Surrogate-model predictions

1. tetragonal BiOF(001)/cubic Y2Ti2O7(100): ML-estimated r2SCAN+rVV10 work of separation per unit area 0.69 J m⁻²
2. cubic ZrIr3(100)/orthorhombic TlI(111): ML-estimated r2SCAN+rVV10 (remark: this method failed a lab check: work of separation) work of separation per unit area 1.42 J m⁻²
3. hexagonal GaN(11-20)/cubic LaAlO3(110): ML-estimated r2SCAN+rVV10 work of separation per unit area 1.7 J m⁻²
4. tetragonal Sr4As2O(001)/trigonal GaAsO4(01-12): ML-estimated r2SCAN+rVV10 work of separation per unit area 1.51 J m⁻²
5. TaN(10-11) [P-6m2]/antifluorite Rh2P(110): ML-estimated r2SCAN+rVV10 work of separation per unit area 4.04 J m⁻²
6. monoclinic ScNbO4(11-1)/monoclinic Y2Si2O7(010): ML-estimated r2SCAN+rVV10 work of separation per unit area 1.48 J m⁻²
7. hexagonal ScB2(0001)/hexagonal ZnO(10-10): ML-estimated r2SCAN+rVV10 (remark: this method failed a lab check: work of separation) work of separation per unit area 3.55 J m⁻²
8. oP10-CrB4(100)/rock-salt LiF(100): ML-estimated r2SCAN+rVV10 (remark: this method failed a lab check: work of separation) work of separation per unit area 1.1 J m⁻²
9. Cu(001)/NbB(010) (CrB structure) stack: ML-estimated r2SCAN+rVV10 (remark: this method has passed no lab check, and failed one on pairs that react) interface separation energy 3.61 J m⁻²
10. orthorhombic Nb2C(011)/chalcopyrite MgGeAs2(100): ML-estimated r2SCAN+rVV10 (remark: this method failed a lab check: work of separation) work of separation per unit area 2.63 J m⁻²
11. R-3m CaCN2(01-12) on I4/mmm Sr2TiO4(001): ML-estimated r2SCAN+rVV10 work of separation per unit area 0.55 J m⁻²
12. hexagonal Re(10-10)/fcc Au(100): ML-estimated r2SCAN+rVV10 work of separation per unit area 3.39 J m⁻²
13. Rh(001)/TaN(11−20) (ε-TaN structure) stack: ML-estimated r2SCAN+rVV10 (remark: this method has passed no lab check, and failed one on pairs that react) interface separation energy 3.13 J m⁻²
14. trirutile MgSb2O6(100)/cubic CaO(100): ML-estimated r2SCAN+rVV10 work of separation per unit area 0.66 J m⁻²
15. antifluorite Ir2P(111)/orthorhombic Mo2C(111): ML-estimated r2SCAN+rVV10 work of separation per unit area 4.16 J m⁻²
16. cubic Sc4C3(100)/Ruddlesden-Popper Ba2ZrS4(001): ML-estimated r2SCAN+rVV10 work of separation per unit area 1.4 J m⁻²